- Cr(HCO2)3 (R3m): ML-r²SCAN+U shifted to the HSE06 gap direct absorption onset at α = 10 μm⁻¹ 5.73 eV
- H16C16NClO3 (P-1): ML-r²SCAN+rVV10 shifted to the HSE06 gap direct absorption onset at α = 10 μm⁻¹ 3.87 eV
- SrFe2O(BO3)2 (R32): ML-r²SCAN+U shifted to the HSE06 gap direct absorption onset at α = 10 μm⁻¹ 4.76 eV
- S15H17ClAs2 (P-1): ML-r²SCAN+rVV10 shifted to the HSE06 gap direct absorption onset at α = 10 μm⁻¹ 4.21 eV
- Gd2MgHfO6 (P21/c): ML-r²SCAN shifted to the HSE06 gap direct absorption onset at α = 10 μm⁻¹ 6.69 eV
- CaSc2TiAg2PbS8 (P-3): ML-r²SCAN shifted to the HSE06 gap direct absorption onset at α = 10 μm⁻¹ 2.04 eV
- Ba4N2BrCl (R-3m): ML-r²SCAN+rVV10 shifted to the HSE06 gap direct absorption onset at α = 10 μm⁻¹ 3.08 eV
- Ba3CeSn2O9 (P-3m1): ML-r²SCAN shifted to the HSE06 gap direct absorption onset at α = 10 μm⁻¹ 4.66 eV
- Sc2CeCl6 (P-1): ML-r²SCAN+rVV10 shifted to the HSE06 gap direct absorption onset at α = 10 μm⁻¹ 1.19 eV
- Sr6HfO8 (Fm-3m): ML-r²SCAN+U shifted to the HSE06 gap direct absorption onset at α = 10 μm⁻¹ 5.83 eV
- TmIn2O4F (P4/mmm): ML-r²SCAN shifted to the HSE06 gap direct absorption onset at α = 10 μm⁻¹ 4.80 eV
- Cu2Fe2Si4O13 (P21/m): ML-r²SCAN+U shifted to the HSE06 gap direct absorption onset at α = 10 μm⁻¹ 4.27 eV